crystal	space group	system	method	remark	result
Ni₅Si₄	P2₁/m	(100) surface plane	ML-r²SCAN	-	work function Φ 4.83 eV
Sc₃IrTb₃Si₂	P6̄2m	-	ML-GGA-PBEsol	-	bulk modulus B 84 GPa
melt-quenched amorphous Si₀.₃₄Ga₀.₂₆Ge₀.₂S₀.₂	-	-	ML-r²SCAN+D3	a learned potential made the glass	energy of formation per atom -0.29 eV/atom
CaPdF₄	I4/mcm	(100) surface plane, from the bulk band edges	ML-r²SCAN	-	E_vac − E_VBM 6.94 eV
Rb₂FeTiO₄	I4̄	(110) surface plane	ML-r²SCAN+U+rVV10	-	E_vac − E_VBM 3.02 eV
Co₇AgCr₁₆	Fm3̄m	-	ML-r²SCAN, quasi-harmonic to first order	-	direction-averaged linear expansion coefficient α_L(300 K) computed with the r2SCAN functional 11.7 ×10⁻⁶ K⁻¹
CsNaTeOF₆	Cmc2₁	T/K = 300	ML-r²SCAN	-	κ_L (isotopically pure) 0.60 W m-1 K-1
ML phosphorene/ZrSiSe	-	-	ML-r²SCAN+rVV10	-	work per unit area to rigidly separate the interface 0.30 J/m^2
Ga₀.₄₃₇₅Al₀.₅₆₂₅As–AlSb₀.₆₂₅As₀.₃₇₅ heterointerface, strained to GaSb (001)	-	-	ML-HSE06 + spin-orbit coupling	this method failed a lab check	valence band offset (Al₀.₅₆₂₅Ga₀.₄₃₇₅As relative to AlAs₀.₃₇₅Sb₀.₆₂₅) -0.02 eV
SrBi2O4	P422	-	ML-r²SCAN+rVV10	-	electron effective mass m* 0.87 m0
CoWO₃(BO₃)	P3̄	-	ML-r²SCAN+U	without LO-TO splitting	top zone-centre optical mode 1314 cm^-1
C₅Cu	C2/m	-	ML-r²SCAN	-	formation energy from the elements 0.20 eV/atom
AlP₀.₈₁₂₅As₀.₁₈₇₅–AlP heterointerface, strained to AlAs (110)	-	-	ML-HSE06 + spin-orbit coupling	this method failed a lab check	conduction band offset (AlP relative to AlAs₀.₁₈₇₅P₀.₈₁₂₅) -0.05 eV
NaScSe2	I-42d	Cu on Sc's site, in the growth that favours it most	ML-r²SCAN with HSE06 band edges	further charges may be stable	E_form (E_F at midgap) 0.89 eV
Sc6Ta2O	P21/c	-	ML-r²SCAN	-	plasma frequency 1.49 eV
Mg₄AgGa₃	Pmma	(001) surface plane	ML-RPBE	-	RPBE-calculated hydrogen adsorption energy ΔE_H* 0.11 eV
YNi₃/SiGe(001) contact	-	-	ML-r²SCAN	-	interfacial energy -0.44 J/m^2
C solute in Ru at 750 K	-	-	ML-r²SCAN	-	Gibbs energy of GB segregation -1.05 eV
Mg₂PI	Pna2₁	-	ML-r²SCAN	-	formation energy from the elements -0.89 eV/atom
Ba4AgZn3	Pmm2	(010) surface	ML-r²SCAN	-	specific surface energy 0.38 J/m^2
KPrTe₂(101̄4) with a CoGe₂(110) overlayer	-	-	ML-r²SCAN+rVV10 with HSE06 band edges	this method failed a lab check; 4f levels left out	electron barrier height 0.70 eV
a-Ta₀.₆₆B₀.₁₅Co₀.₁₃Si₀.₀₆	-	-	ML-r²SCAN	a learned potential made the glass	density ρ 14.47 g/cm3
LaMgBi	P6₃/m	-	ML-r²SCAN	-	average linear thermal expansivity at T = 300 K 14.7 ×10⁻⁶ K⁻¹
a-Er₀.₇Zn₀.₃O₁.₃₅ deposited on ML WS₂	-	-	ML-r²SCAN with hybrid band edges	a learned potential made the glass; this method failed a lab check; 4f levels left out	conduction band discontinuity (Er₀.₇Zn₀.₃O₁.₃₅ minus WS₂) 2.27 eV